Compound; Functional; Remark; Electron barrier [eV]
YIr₂ contact to ZnSe(001); ML-r2SCAN with HSE06 band edges; this method failed a lab check; 0.71